Rough figures, taken from calculations and perturbed at random

approximate HSE06 run on wurtzite GaN in P63mc, B substituting for Ga with Mn occupying one Ga site as its nearest neighbour finished: pair binding energy at total charge -1 = 0.04 eV
approximate HSE06 run on BN in F-43m, complex of Si occupying one B site and the V_B defect at nearest-neighbour separation (remark: v_B(-3) may not be converged) finished: binding energy evaluated at the conduction band's bottom = 2.47 eV
approximate HSE06 run on monoclinic HfO2, Lu_Hf-Si_Hf pair (remark: the host may rearrange around Lu_Hf–Si_Hf(+1)) finished: binding energy of the pair in charge state +1 = 0.54 eV
approximate r2SCAN run on In2O3 in Ia-3, +3 state of the Sb interstitial, bixbyite (remark: In r2SCAN a form with the displaced host atom further from the guest, or the host further rearranged, lies up to 0.4 eV below the lowest compact form) finished: diffusion barrier (in all three dimensions) = 1.8 eV
approximate HSE06 run on 4H-SiC in P63mc, Al on Si's site next to Be on Si's site (remark: Al_Si–Be_Si(+1) may not be converged; at or just beyond a band edge in HSE06) finished: thermodynamic charge transition level (+1/0) from the valence band = -0.2 eV
approximate r2SCAN run on WS2, interstitial Mn atoms in charge state +2, bulk 2H, unpaired electrons: 5 finished: migration barrier (within the (0 0 1) plane) = 1.15 eV
approximate HSE06 run on GeO2 in P42/mnm, N on O moving with a neighbouring V_O in the +1 charge state, rutile finished: kinetic barrier to long-range diffusion (in all three dimensions) = 2.67 eV
approximate r2SCAN run on AlN, 0 state of He_i, wurtzite finished: energy barrier for diffusion (excluding formation) (along [0 0 1]) = 1.89 eV
approximate HSE06 run on α-Al2O3, 1NN complex of a vacant Al site with the H_i defect (remark: the host may rearrange around v_Al–H_i(+2); the host may rearrange around v_Al–H_i(+1)) finished: (+2/+1) level measured from the valence band maximum = 0.47 eV
approximate HSE06 run on 3C-GaP, complex of Zn substituting for Ga and a missing Ga atom (remark: Zn_Ga–v_Ga(0) can rearrange into a lower defect; the host may rearrange around Zn_Ga–v_Ga(0); Zn_Ga–v_Ga can rearrange into a lower defect; v_Ga can rearrange into a lower defect) finished: charge-conserving binding energy for Zn_Ga(-1) + v_Ga(0) + h⁺ → Zn_Ga–v_Ga(0) = 1.1 eV
approximate HSE06 run on silicon, nearest-neighbour configuration of the Au-on-Si substitution and the Li_i defect finished: E(-1/-2) − E_VBM = 0.69 eV
approximate HSE06 run on B3 AlAs, vacancy on the As sublattice directly beside the O-on-As substitution (remark: the host may rearrange around O_As–v_As(0); the host may rearrange around O_As–v_As(-1); O_As–v_As can rearrange into a lower defect) finished: 0/-1 thermodynamic level (from VBM) = 1.57 eV
approximate HSE06 run on monoclinic ZrO2, C_O-Ta_Zr complex finished: transition level below conduction band (+5/-1) = 2.26 eV
approximate HSE06 run on rhombohedral LaAlO3, Ag interstitial in the +2 charge state, unpaired electrons: 1 finished: migration barrier (in all three dimensions) = 1.92 eV
approximate r2SCAN run on Ge in Fd-3m, He migration by the interstitial mechanism, diamond-cubic, charge 0 finished: diffusion barrier (in all three dimensions) = 0.6 eV
approximate HSE06 run on sinoite (Si2N2O), missing O atom finished: 0/-1 level, VBM-referenced = 5.79 eV
approximate HSE06 run on InGaZnO4 in P2/m, single Zn atom replacing Ga and Zn occupying one Ga site side by side, an ordered alloy finished: binding energy (positive if they attract) (Fermi level at mid-gap) = -0.37 eV
approximate HSE06 run on HfZrO4 in Pc, vacancy of Hf next to a vacancy of O, an ordered alloy (remark: the host may rearrange around v_Hf–v_O(+2); a lower state of v_Hf–v_O(+2) may be missing; the host may rearrange around v_Hf–v_O(+1)) finished: transition level above valence band (+2/+1) = 1.75 eV
approximate HSE06 run on A-La2O3, Hf on the La sublattice adjacent to a single Si atom replacing La (remark: the host may rearrange around Hf_La–Si_La(0)) finished: binding energy (positive if they attract) (Hf_La(+1) + Si_La(-1) → Hf_La–Si_La(0)) = 0.83 eV
approximate r2SCAN run on garnet Y3Al5O12, diffusing N interstitials in the -1 charge state finished: long-range migration barrier (along [1 1 -1]) = 1.43 eV
approximate HSE06 run on diamond, Sn substituting for C and the Mg-on-C substitution side by side finished: fixed-charge binding energy (q = 0) = 5.54 eV
approximate HSE06 run on β-Si3N4, Hf on Si's site next to a vacancy of Si (remark: the host may rearrange around Hf_Si–v_Si(-2); Hf_Si–v_Si(-4) may not be converged; Hf_Si–v_Si can rearrange into a lower defect) finished: transition level above valence band (-2/-4) = 2.66 eV
approximate HSE06 run on alpha-quartz SiO2 in P3221, one Cu atom in an interstitial position next to one S atom in place of a host O atom finished: binding energy, neutral complex from neutral partners = 1.03 eV
approximate HSE06 run on β-Ga2O3 in C2/m, Li on the Ga site beside Ca in place of one Ga atom (remark: the host may rearrange around Ca_Ga–Li_Ga(+1)) finished: binding energy evaluated at the host's own trapped hole's level = 1.26 eV